Approximate values from a learned model for known or invented materials.

tetragonal La2Mg3Si3O12 (I41/acd, no. 142) was studied in ML-r2SCAN, where its electron effective mass m* equals 1.16 m0.
Within ML-r2SCAN, K8Sr8BiV7O32 (P1) is found to have an electron effective mass m* of 5.8 m0.
Within ML-r2SCAN, tetragonal CaSr3Si2 (P-421m, no. 113) is found to have an electron effective mass m* of 0.33 m0.
Within ML-r2SCAN, monoclinic YBi3Ti3O12 (Pc, no. 7) is found to have an electron effective mass m* of 1.35 m0.
monoclinic Ca2MgBr6 (C2/m, no. 12) was studied in ML-r2SCAN+rVV10, where its electron effective mass m* equals 0.58 m0.
orthorhombic Na2PbBr4 (Cmmm, no. 65) was studied in ML-r2SCAN+rVV10, where its electron effective mass m* equals 0.64 m0.
Within ML-r2SCAN+U, rhombohedral RbBi2MnO6 (R3, no. 146) is found to have an electron effective mass m* of 3.4 m0.
Within ML-r2SCAN+rVV10, TlAs4O6Br (R-3m) is found to have an electron effective mass m* of 0.81 m0.
monoclinic AgAu3Sc4O8 (P2/c, no. 13) was studied in ML-r2SCAN, where its electron effective mass m* equals 0.83 m0.
monoclinic Tl2Nb3F9 (C2/m, no. 12) was studied in ML-r2SCAN, where its electron effective mass m* equals 6.1 m0.
cubic RhGaF6 (Fm-3m, no. 225) was studied in ML-r2SCAN, where its electron effective mass m* equals 1.15 m0.
orthorhombic CaZnTeSO4 (Cmcm, no. 63) was studied in ML-r2SCAN, where its electron effective mass m* equals 0.80 m0.
Within ML-r2SCAN, monoclinic Li2Al2O3F2 (C2/m, no. 12) is found to have an electron effective mass m* of 0.56 m0.
Within ML-r2SCAN, Ca2TmIO6 (R-3) is found to have an electron effective mass m* of 0.92 m0.
α-Bi2Mo3O12 was studied in ML-r2SCAN+rVV10, where its electron effective mass m* equals 2.8 m0.
Within ML-r2SCAN+rVV10, triclinic CdH10B8O12 (P-1, no. 2) is found to have an electron effective mass m* of 1.94 m0.
hexagonal Rb3Rh2H9 (P63/mmc, no. 194) was studied in ML-r2SCAN, where its electron effective mass m* equals 1.41 m0.
AgSbF4 (Pmm2) was studied in ML-r2SCAN, where its electron effective mass m* equals 1.06 m0.
Within ML-r2SCAN, Ga4As3P9H8O40 (Pccn) is found to have an electron effective mass m* of 0.74 m0.
monoclinic C4H8Cl3GaO (P21/m, no. 11) was studied in ML-r2SCAN+rVV10, where its electron effective mass m* equals 1.25 m0.
monoclinic BaSi6Ge3N12 (C2, no. 5) was studied in ML-r2SCAN, where its electron effective mass m* equals 1.12 m0.
Within ML-HSE06 with spin-orbit coupling where it matters, over all directions, SrAg2SiSe4 (Ama2) is found to have an electron effective mass m* of 0.242 m0.
Within ML-r2SCAN+rVV10, C4H10N10O8P2Zn3 (C2/c) is found to have an electron effective mass m* of 1.45 m0.
SrS2 (Pnma) was studied in ML-r2SCAN+rVV10, where its electron effective mass m* equals 0.54 m0.